Estimated by a model fitted to DFT

cubic LaAlO3(100) on a MgTe(11-20) substrate was studied in estimated r2SCAN+rVV10, where its work of separation equals 0.9 J/m2.
Within estimated r2SCAN+rVV10, Pr(0001) on a TiO2(100) (P42/mnm) substrate (remark: this method failed a lab check: work of separation) is found to have a work of separation of 1.9 J/m2.
an Ag(111)/rutile-type ZnF2(100) stack was studied in estimated r2SCAN+rVV10 (remark: this method has passed no lab check, and failed one on pairs that react), where its work of separation equals 0.5 J/m2.
a Hf(0001)/spinel-type MgAl2O4(001) stack was studied in estimated r2SCAN+rVV10 (remark: this method failed a lab check: a work of adhesion's change between two substrates), where its work of separation equals 1.3 J/m2.
Within estimated r2SCAN+rVV10, Pmmn RuB2(001) on Pnma TiB(210) is found to have a work of separation of 4.4 J/m2.
Within estimated r2SCAN+rVV10, P4/mmm NbIr(101) on P6/mmm YCu5(0001) is found to have a work of separation of 4 J/m2.
Within estimated r2SCAN+rVV10, CoAl(100) on a TiAl(110) substrate is found to have a work of separation of 6.6 J/m2.
Within estimated r2SCAN+rVV10, Ca3WO6(10-1) on a MgTe2(110) substrate is found to have a work of separation of 0.9 J/m2.